Machine-learning estimates, not calculations

{"compound": "4H-SiC", "space_group": "P63mc", "system": "B on Si's site next to interstitial Ni", "method": "estimated HSE", "binding energy (positive if they attract) (B_Si(0) + Ni_i(+1) → B_Si–Ni_i(+1)) [eV]": 1.94}
{"compound": "wurtzite GaN", "system": "manganese at an interstitial site paired with the nitrogen vacancy", "method": "ML-predicted HSE", "remark": "shallow levels aren't counted", "transition level below conduction band (+3/+2) [eV]": 2.56}
{"compound": "θ-Al2O3", "space_group": "C2/m, No. 12", "system": "interstitial silicon diffusion, doubly negative", "method": "estimated r²SCAN", "migration barrier [eV]": 0.86}
{"compound": "polar orthorhombic HfO2", "space_group": "Pca2_1, No. 29", "system": "tungsten on the hafnium site paired with potassium on the hafnium site", "method": "ML-HSE", "remark": "shallow levels aren't counted", "transition level above valence band (-3/-4) [eV]": 5.29}